Estimates for ideal, clean interfaces

Within estimated r2SCAN+rVV10, Al-terminated Nb₂AlC(0001) (211 MAX structure) with a Na(110) overlayer (remark: this method has passed no lab check, and failed one on pairs that react) is found to have an ideal work of separation of 1.15 J m-2.
Within estimated r2SCAN+rVV10, the cubic HfRu(111)/cubic TiRu(111) interface is found to have an ideal work of separation of 6.74 J m-2.
Within estimated r2SCAN+rVV10, Pnma CoB(110) on I-42d MgGeAs2(001) (remark: this method failed a lab check: work of separation) is found to have an ideal work of separation of 2.55 J m-2.
CuZn(110) on C(111) (diamond structure) was studied in estimated r2SCAN+rVV10 (remark: this method failed its lab check), where its ideal work of separation equals 1.35 J m-2.
Within estimated r2SCAN+rVV10, the rhombohedral Cs₂O(0001)/hexagonal BaAgSb(0001) interface is found to have an ideal work of separation of 0.42 J m-2.
the trigonal Ni₂In₃(10-10)/β-Mo₂N(100) interface was studied in estimated r2SCAN+rVV10, where its ideal work of separation equals 2.64 J m-2.
Within estimated r2SCAN+rVV10, the hexagonal Hf₅Si₃(10-10)/cubic GaN(110) interface (remark: this method failed a lab check: work of separation) is found to have an ideal work of separation of 3.61 J m-2.
Fm-3m Co2FeAl(110) on P63/mcm Zr5Si3(10-10) was studied in estimated r2SCAN+rVV10, where its ideal work of separation equals 4 J m-2.
Within estimated r2SCAN+rVV10, the cubic LuMg(111)/cubic Xe(100) interface (remark: this method failed a lab check: work of separation) is found to have an ideal work of separation of 0.19 J m-2.
Within estimated r2SCAN+rVV10, Fddd Ag2SeO4(001) on R-3m B6P(0001) is found to have an ideal work of separation of 4.11 J m-2.
Within estimated r2SCAN+rVV10, the rhombohedral Bi₂Te₃(0001)/monoclinic YNbO₄(010) interface is found to have an ideal work of separation of 0.27 J m-2.
the cubic YH₂(111)/tetragonal Hf₅Te₄(110) interface was studied in estimated r2SCAN+rVV10, where its ideal work of separation equals 1.11 J m-2.
Pm-3n Nb3Ge(110) on Fm-3m NiSi2(110) was studied in estimated r2SCAN+rVV10, where its ideal work of separation equals 4.01 J m-2.
Within estimated r2SCAN+rVV10, the hexagonal TiSe(10-10)/hexagonal AlB₂(10-12) interface is found to have an ideal work of separation of 1.52 J m-2.
Within estimated r2SCAN+rVV10, the hexagonal Hf₅Si₃(10-10)/orthorhombic Gd₃NbO₇(100) interface (remark: this method failed a lab check: work of separation) is found to have an ideal work of separation of 2.74 J m-2.
the tetragonal CoPt(001)/rhombohedral KLaO₂(10-14) interface was studied in estimated r2SCAN+rVV10 (remark: this method failed a lab check: work of separation), where its ideal work of separation equals 0.93 J m-2.
Within estimated r2SCAN+rVV10, the orthorhombic SrNbO₃(010)/orthorhombic Ag₂SO₄(011) interface (remark: this method failed a lab check: work of separation) is found to have an ideal work of separation of 1.72 J m-2.
the tetragonal PtS(112)/orthorhombic Ca₂Ge(001) interface was studied in estimated r2SCAN+rVV10, where its ideal work of separation equals 2.47 J m-2.
Within estimated r2SCAN+rVV10, the tetragonal Ta₂Ni(211)/MAX-phase Ti₂AlN(0001) interface is found to have an ideal work of separation of 5 J m-2.
the tetragonal FePt(100)/half-Heusler ZrCoBi(110) interface was studied in estimated r2SCAN+rVV10 (remark: this method failed a lab check: work of separation), where its ideal work of separation equals 3.05 J m-2.
Within estimated r2SCAN+rVV10, the tetragonal NbTe₄(100)/cubic LaMg(110) interface is found to have an ideal work of separation of 1.95 J m-2.
Within estimated r2SCAN+rVV10, the α-MoGe₂(101)/hexagonal Ru(10-10) interface is found to have an ideal work of separation of 4.07 J m-2.
Within estimated r2SCAN+rVV10, the hexagonal CaAgP(0001)/rhombohedral KPrS₂(0001) interface is found to have an ideal work of separation of 0.8 J m-2.
Within estimated r2SCAN+rVV10, the cubic TiRu(111)/bcc K(111) interface is found to have an ideal work of separation of 1.35 J m-2.